* hexagonal Pt₂Mo (P6̄2m, #189), (303̄2) surface: ML-r²SCAN O adsorption energy (r2SCAN) -0.9 eV
* interface of ZnₓCd₁₋ₓSe (x = 0.5) with In₀.₉₃₇₅Al₀.₀₆₂₅As₀.₇₅P₀.₂₅ grown on In₀.₀₆₂₅Ga₀.₉₃₇₅As(001): ML-HSE06 with spin–orbit coupling (remark: this method failed a lab check) VBM of Zn₀.₅Cd₀.₅Se relative to In₀.₉₃₇₅Al₀.₀₆₂₅As₀.₇₅P₀.₂₅ -0.9 eV
* orthorhombic Ac₂ThIn₈S₁₅ (Pbcn, #60): ML-r²SCAN total (electronic + ionic) dielectric constant 19
* Rh₃Se₈/diamond (001) Schottky contact: ML-r²SCAN interfacial energy σ 4.4 J/m2
* TiCu on β-Ga2O3(100): ML-r²SCAN interfacial energy σ -3.0 J/m2
* amorphous 41SiO₂·33CaO·26ZrO₂: ML-r²SCAN (remark: a learned potential made the glass) dielectric constant κ (static) 11
* orthorhombic Tm₃Rh₂Co₂ (Pbcm, #57), (210) surface: ML-r²SCAN vacuum work function 3.5 eV
* amorphous Ga₇₁Si₂₀As₉ alloy: ML-r2SCAN+rVV10 (remark: a learned potential made the glass) Young's modulus 80 GPa
* orthorhombic Mo₃ZrGa₂ (Fmm2, #42): ML-r²SCAN predicted band gap 0.0 eV
* amorphous 50.5Al₂O₃·41.7Bi₂O₃·5.8SiO₂·1.9La₂O₃: ML-r²SCAN (remark: a learned potential made the glass) dielectric constant κ (static) 16
* tetragonal Co₄Pt₅ (I4/mmm, #139), (211) surface: ML-r²SCAN vacuum work function 4.9 eV
* rhombohedral K₃NdAl₃Br₉Cl₆ (R3̄, #148), (0001) surface: ML-r2SCAN+rVV10 (remark: 4f levels left out) E_vac − E_VBM 7.3 eV